amorphous Sn62La38 oxide / ML-DFT-r2SCAN (remark: a learned potential made the glass) / static dielectric constant ε0 17.7
hexagonal CdSe(11-20)/monoclinic BiO2(111) junction / ML-r2SCAN+rVV10 with HSE06 band edges / valence band offset Ev(CdSe) − Ev(BiO2) 1.53 eV
tetragonal Fe6PIr6PtRh2 in No. 123 / ML-DFT-r2SCAN / shear modulus of elasticity 122 GPa
YCuSe2 in C2/m / ML-DFT-r2SCAN / high-frequency relative permittivity 8.2
non-crystalline Sn0.67Ge0.24W0.09O2.09 / ML-r2SCAN+rVV10 (remark: a learned potential made the glass) / formation energy relative to the pure elements -1.74 eV/atom
P-6m2 WN(0001) on P-3m1 Pr2O2S(0001), fit 2 / ML-r2SCAN+rVV10 with HSE06 band edges (remark: this method failed a lab check; 4f levels left out) / n-type SBH 1.05 eV
a-Ta10As34Te56 / ML-r2SCAN+D3 (remark: a learned potential made the glass) / predicted Eg (without band tails) 1.06 eV
amorphous N90Al10 oxynitride with 29% N / ML-r2SCAN+rVV10 (remark: a learned potential made the glass) / mass density ρm 3.12 g/cm³
ZnS0.625Te0.375/GaAs0.625P0.375 on AlAs0.875P0.125(001) / ML-HSE06 with spin–orbit coupling (remark: this method failed a lab check) / conduction band offset Ec(GaAs0.625P0.375) − Ec(ZnS0.625Te0.375) -0.03 eV
Pb3Fe on amorphous HfO2 / ML-DFT-r2SCAN (remark: a learned potential made the glass; this method failed a lab check) / effective metal work function 4.18 eV
orthorhombic NaNb3O8 in No. 63, O self-interstitial (O_{i}) / ML-DFT-HSE06 (remark: further charges may be stable) / donor level (+1/0) above Ev 1.66 eV
NaAu2Sb2 in C2/m, (100) surface / ML-r2SCAN+rVV10 / E_vac − EF 3.51 eV
PdTe2 contact to 1L PbI2 / ML-r2SCAN+rVV10 with HSE06 band edges (remark: this method failed a lab check) / n-type SBH 0.51 eV
cubic AlP(110) on an orthorhombic ScAlN2(100) [wurtzite (11-20)] substrate / ML-r2SCAN+rVV10 (remark: this method failed a lab check) / interfacial work of separation 1.60 J/m²
monoclinic La2Y3Lu3O12 in No. 12 / ML-r2SCAN+rVV10 / effective mass (holes) 3.03 m₀
IrSn/Si(111) / ML-DFT-r2SCAN / interfacial energy σ -0.25 J/m²
BaLi2V2O8 in R3 / ML-DFT-r2SCAN / average electron effective mass 10.8 m₀
a-(Ta2O5)0.285(HfO2)0.54(Al2O3)0.153(Sc2O3)0.022 / ML-r2SCAN+rVV10 (remark: a learned potential made the glass) / formation energy relative to the pure elements -3.33 eV/atom
In0.6875Al0.3125As0.6875Sb0.3125/AlAs0.5Sb0.5 interface (substrate: ZnS0.25Te0.75(110)) / ML-HSE06 with spin–orbit coupling (remark: this method failed a lab check) / conduction band offset Ec(AlAs0.5Sb0.5) − Ec(In0.6875Al0.3125As0.6875Sb0.3125) 0.47 eV
monoclinic Zn2Pb4V2O11 in No. 12 / ML-DFT-HSE06 / formation energy per atom -1.71 eV/atom
a-Si0.58La0.2B0.16Zr0.06O0.91N0.607 / ML-r2SCAN+rVV10 (remark: a learned potential made the glass) / mass density ρm 3.74 g/cm³
a-(In2O3)0.299(BaO)0.468(SnO2)0.234 / ML-DFT-r2SCAN (remark: a learned potential made the glass) / static dielectric constant ε0 14.6
MgCu3O4 in Cm, Mg on Cu's site, in the growth that favours it most / ML-r2SCAN with HSE06 band edges (remark: further charges may be stable) / formation energy with the Fermi level at midgap 0.63 eV
triclinic Rb2UBr4F2 in No. 2, 300 K / ML-r2SCAN+U / kL (no isotope scattering) 0.42 W/m-K